{"formula": "a-SiO2-Al2O3-Li2O (molar ratio 61.1:29.2:9.7)", "xc": "ML-r2SCAN+rVV10", "remark": "a learned potential made the glass", "tensile modulus [GPa]": 88}
{"formula": "Sc2Pd2In", "sg": "R-3", "xc": "ML-r2SCAN", "formation energy [eV atom⁻¹]": -0.83}
{"formula": "a-Si0.65Al0.35O1.33N0.33", "xc": "ML-r2SCAN", "remark": "a learned potential made the glass", "εs": 6.10}
{"formula": "Zr3Co3Ni7Rh5 intermetallic", "sg": "Pm", "xc": "ML-r2SCAN", "modulus of rigidity (G) [GPa]": 84}
{"formula": "Ba2Ca7Zn9Ag2Au2", "sg": "R-3m", "xc": "ML-r2SCAN", "ωp [eV]": 3.05}
{"formula": "a-SiO2-SrO (molar ratio 83:17)", "xc": "ML-HSE06", "remark": "a learned potential made the glass", "predicted energy gap including band tails [eV]": 5.46}
{"formula": "a-Te36As27Se19Sb9Ge9", "xc": "ML-r2SCAN+D3", "remark": "a learned potential made the glass", "energy of formation [eV atom⁻¹]": 0.02}
{"formula": "gallium cobalt nickel germanide Ga2Co18Ni9Ge", "sg": "C2/m", "xc": "ML-r2SCAN", "predicted VBM–CBM gap [eV]": 0.00}